# Neural-network predictions (not simulated directly)

[ML-PBEsol] Ca2Mg3Cu2Ga (Cm): intrinsic resistivity at 300 K = 19.0 μΩ cm
[ML-PBEsol] Sc3Zn7Ir3Pd (No. 1), (100) surface: E_surf = 1.45 J m-2
[ML-r2SCAN+U] WMn2(PO4)3 (No. 2), at 300 K: k_L (no isotope scattering) = 1.66 W/mK
[ML-r2SCAN+rVV10] CoAl(110) on C-ended Ti3AlC(111) (antiperovskite structure) (remark: this method failed a lab check): interfacial work of separation = 4.35 J m-2
[ML-r²SCAN] Ca3Cu2S5 (No. 71): shear modulus μ = 32.6 GPa
[ML-r2SCAN+rVV10] graphite/single-layer GeS: unrelaxed W_sep = 0.33 J m-2
[ML-r2SCAN+rVV10 with HSE06 band edges] Rh(100)/single-layer MoS2 (remark: this method failed a lab check): n-type Schottky barrier height = 0.89 eV
[ML-r2SCAN+rVV10] NiGeSe3 (No. 167) (remark: without LO-TO splitting): ω_max(Γ) = 293 1/cm